Rough figures, taken from calculations and perturbed at random.

The value we adopt for the approximate DFT-HSE06 E_b for neutral defects (positive if bound) of Ge on Al's site next to interstitial H in alpha-Al2O3 (R-3c) is about 3.02 eV.
[approximate DFT-HSE06] The E_b for neutral defects (positive if bound) for the As_{B}–V_{B} pair in c-BAs is 2.47 eV.
Question: For the Mg_{Cu}–V_{Cu} pair in cuprite Cu₂O (remark: the host may rearrange around v_Cu(0)), what is the E_b for neutral defects (positive if bound) in approximate DFT-HSE06? Answer: 3.49 eV.
For reference, the approximate DFT-HSE06 E_b for neutral defects (positive if bound) for Ga on Si's site next to Mg on Si's site in 4H-SiC (P63mc) is about 0.4 eV.
The approximate DFT-HSE06 data give the E_b for neutral defects (positive if bound) for the S_{P}–Si_{In} pair in ZB InP as about -0.84 eV.
For the F_{O}–Zr_{Sc} pair in cubic Sc₂O₃ (Ia3̄, No. 206), approximate DFT-HSE06 gives the E_b for neutral defects (positive if bound) as about 0.5 eV.
Within approximate DFT-HSE06, the E_b for neutral defects (positive if bound) for N on O's site next to N on O's site in HfO2 (Pca21) comes to about 1.4 eV.
The approximate DFT-HSE06 data give the E_b for neutral defects (positive if bound) for the Mn_{Ga}–Sn_{Ga} pair in wurtzite GaN (P6₃mc, No. 186) as about 2.2 eV.
This section concerns the Al_{Zr}–Hf_{Zr} pair in monoclinic ZrO₂, whose E_b for neutral defects (positive if bound) in approximate DFT-HSE06 is 0.17 eV.
Using approximate DFT-HSE06, we find that the E_b for neutral defects (positive if bound) for the Si_{In}–W_{In} pair in c-In₂O₃ is about -0.06 eV.
Q: What is the approximate DFT-HSE06 E_b for neutral defects (positive if bound) for the Ca_{Zr}–Nb_{Zr} pair in monoclinic ZrO₂ (P2₁/c, No. 14) (remark: the host may rearrange around Ca_Zr(0))? A: about 2.28 eV.
According to approximate DFT-HSE06, the E_b for neutral defects (positive if bound) for the F_{O}–Ge_{Si} pair in low quartz (SiO₂) (remark: the host may rearrange around F_O(0)) equals 1.9 eV.
Estimated E_b for neutral defects (positive if bound) for the N_{P}–Zn_{In} pair in zinc-blende InP (F4̄3m, No. 216) (approximate DFT-HSE06): about 0.20 eV.
In the case of the Li_{Al}–Li_{Al} pair in wurtzite AlN (remark: the host may rearrange around Li_Al–Li_Al(0); Li_Al–Li_Al can rearrange into a lower defect), the E_b for neutral defects (positive if bound) from approximate DFT-HSE06 is about 1.12 eV.
For the E_b for neutral defects (positive if bound) of Al on Hf's site next to a vacancy of O in HfZrO4 (Pc, an ordered alloy), approximate DFT-HSE06 yields about 3.9 eV.
The short answer is that the approximate DFT-HSE06 E_b for neutral defects (positive if bound) for the Ga_{Zn}–Si_{Zn} pair in wurtzite ZnO (P6₃mc, No. 186) is about -0.98 eV.
With exchange and correlation described by approximate DFT-HSE06, the E_b for neutral defects (positive if bound) for the Ti_{Hf}–V_{Si} pair in HfSiO₄ (I4₁/amd, No. 141) (remark: Ti_Hf–v_Si(0) can rearrange into a lower defect; the host may rearrange around Ti_Hf–v_Si(0); Ti_Hf–v_Si can rearrange into a lower defect; v_Si(0) can rearrange into a lower defect; v_Si can rearrange into a lower defect) is about 0.99 eV.
Modelling the Al_{Si}–N_{O} pair in ZrSiO₄ (I4₁/amd, No. 141) with approximate DFT-HSE06, one finds that the E_b for neutral defects (positive if bound) is 0.79 eV.
